Estimated by a model fitted to DFT

{"formula": "Fd-3m Lu2Sn2O7(110) on Fm-3m Li2Se(111)", "xc": "surrogate r²SCAN+rVV10", "interfacial work of separation [J/m^2]": 0.9}
{"formula": "sulvanite-type Cu₃TaTe₄(100) on orthorhombic PdSe₂(001)", "xc": "surrogate r²SCAN+rVV10", "interfacial work of separation [J/m^2]": 0.6}
{"formula": "Fm-3m Ag(110) on I41/amd Mg2NF(100)", "xc": "surrogate r²SCAN+rVV10", "remark": "this method failed a lab check: work of separation", "interfacial work of separation [J/m^2]": 1}
{"formula": "P-3m1 Ta2C(01-11) on Pm-3m SrTiO3(110)", "xc": "surrogate r²SCAN+rVV10", "remark": "this method failed a lab check: work of separation", "interfacial work of separation [J/m^2]": 2.3}